Estimates, from a fitted model

For each compound: ML-estimated Debye temperature [kelvin]; ML-estimated polycrystalline Young's modulus [GPa]; ML-estimated volume per atom [Å³]; ML-estimated heat of formation [eV/atom]; ML-estimated melting point T_m [K]
CeCr2Si2N = 480 234 14.3 -0.76 1812
cubic BaPt$_{4}$Si$_{12}$ (No. 204) = 330 120 16.8 -0.45 1477
CdIn3Pd = 190 76 22 -0.33 735
GePt$_{2}$ = 240 147 16.1 -0.39 1487
Rb$_{5}$GeTe$_{5}$ = 130 16.7 43 -0.97 888
RbC8Br3N6 = 160 11.8 19.8 0.32 399
Cs$_{7}$Te$_{4}$ = 100 14.6 50 -1.21 968
Fe$_{6}$InSi$_{5}$ = 580 287 11.8 -0.29 1464